Estimated by a model fitted to DFT

* rutile IrO2(100) on a fcc Pt(110) substrate: ML-estimated r2SCAN+rVV10 work of separation W_sep 2.54 J/m2
* hexagonal MnSb(10-11) on a cubic ScAl3(110) substrate: ML-estimated r2SCAN+rVV10 work of separation W_sep 2.21 J/m2
* P6222 TaGe2(10-11) on P-3m1 ZrTe2(0001): ML-estimated r2SCAN+rVV10 work of separation W_sep 0.61 J/m2
* trigonal SiTe2(0001) on a rhombohedral Sb2Te3(0001) substrate: ML-estimated r2SCAN+rVV10 (remark: this method failed a lab check: work of separation) work of separation W_sep 0.25 J/m2
* hexagonal Ta3AlC2(0001) on a monoclinic As2Te3(201) substrate: ML-estimated r2SCAN+rVV10 (remark: this method failed a lab check: work of separation) work of separation W_sep 2.76 J/m2
* C2/m Hf2Te(001) on P-3m1 CaMg2Bi2(10-11): ML-estimated r2SCAN+rVV10 (remark: this method failed a lab check: work of separation) work of separation W_sep 0.68 J/m2
* tetragonal PrOCl(001) on an ilmenite-type CaSnO3(01-12) substrate: ML-estimated r2SCAN+rVV10 work of separation W_sep 0.8 J/m2
* hcp Lu(0001) on a marcasite-type NiSb2(010) substrate: ML-estimated r2SCAN+rVV10 work of separation W_sep 2.76 J/m2
* P63/mmc Co(0001) on I4/mmm In(001): ML-estimated r2SCAN+rVV10 work of separation W_sep 2.17 J/m2
* C2/m CoGe(001) on Pnnm PtGe2(010): ML-estimated r2SCAN+rVV10 work of separation W_sep 2.85 J/m2
* orthorhombic RuB2(100) on an anti-ThCr2Si2-type Gd2BiO2(101) substrate: ML-estimated r2SCAN+rVV10 work of separation W_sep 1.88 J/m2
* C15 ZrW2(110) on an orthorhombic Na2PtO2(011) substrate: ML-estimated r2SCAN+rVV10 (remark: this method failed a lab check: work of separation) work of separation W_sep 1.45 J/m2
* bcc W(110) on a tetragonal CuGaSe2(101) substrate: ML-estimated r2SCAN+rVV10 (remark: this method failed a lab check: work of separation) work of separation W_sep 2.35 J/m2
* WC-type MoP(10-11) on a cubic CoSi(110) substrate: ML-estimated r2SCAN+rVV10 work of separation W_sep 3.32 J/m2
* rhombohedral KLaTe2(10-14) on a cubic SiC2N4(100) substrate: ML-estimated r2SCAN+rVV10 work of separation W_sep 0.52 J/m2
* L21 Co2MnAl(100) on an orthorhombic HfSi(110) substrate: ML-estimated r2SCAN+rVV10 work of separation W_sep 3.61 J/m2